Machine-learning estimates, not calculations

compound, functional, remark, result
orthorhombic ScAlN2(110) [wurtzite (10-10)] grown on cubic Mg2Sn(110), ML-r2SCAN+rVV10, -, work of separation per unit area 2.07 J m⁻²
tetragonal NbP(001) grown on orthorhombic PbCl2(100), ML-r2SCAN+rVV10, this method failed a lab check: work of separation, work of separation per unit area 1.79 J m⁻²
CoAl(110) on top of Mo-terminated Mo3Si(110), ML-r2SCAN+rVV10, "this method has passed no lab check, and failed one on pairs that react", interface separation energy 4.49 J m⁻²
Fd-3m YPt2(110) on P-4m2 CdZnTe2(100) [zincblende (110)], ML-r2SCAN+rVV10, this method failed a lab check: work of separation, work of separation per unit area 1.29 J m⁻²
monoclinic TaS3(10-1) grown on tetragonal ZrH2(112), ML-r2SCAN+rVV10, -, work of separation per unit area 2.16 J m⁻²
orthorhombic Ru5Si3(010) grown on orthorhombic AlGaN2(010) [wurtzite (10-10)], ML-r2SCAN+rVV10, this method failed a lab check: work of separation, work of separation per unit area 2.33 J m⁻²
Al(111) on top of Pt-terminated PtCoO2(0001), ML-r2SCAN+rVV10, "this method has passed no lab check, and failed one on pairs that react", interface separation energy 5.79 J m⁻²
Cmcm BaPd(010) on P4/nmm LaSF(101), ML-r2SCAN+rVV10, this method failed a lab check: work of separation, work of separation per unit area 0.73 J m⁻²
trigonal NiTe2(0001) grown on cubic Al(111), ML-r2SCAN+rVV10, -, work of separation per unit area 0.93 J m⁻²
Pm-3m HoRh(110) on P212121 Ag2GeO3(001), ML-r2SCAN+rVV10, this method failed a lab check: work of separation, work of separation per unit area 3.25 J m⁻²
cubic Ta3Al2C(110) grown on W(110) [Pm-3n], ML-r2SCAN+rVV10, -, work of separation per unit area 5.58 J m⁻²
trigonal Ta2N(0001) grown on cubic Cu3Au(100), ML-r2SCAN+rVV10, -, work of separation per unit area 4.69 J m⁻²
hexagonal NbN(10-11) grown on rhombohedral RbSmSe2(0001), ML-r2SCAN+rVV10, this method failed a lab check: work of separation, work of separation per unit area 0.4 J m⁻²
Fm-3m TiN(100) on Pnma LaAsTe(101), ML-r2SCAN+rVV10, this method failed a lab check: work of separation, work of separation per unit area 0.72 J m⁻²
rhombohedral RbSmO2(0001) grown on hexagonal ZnO(10-10), ML-r2SCAN+rVV10, -, work of separation per unit area 0.48 J m⁻²
Cmcm YGe(001) on I-42d MgSiAs2(110), ML-r2SCAN+rVV10, this method failed a lab check: work of separation, work of separation per unit area 1.46 J m⁻²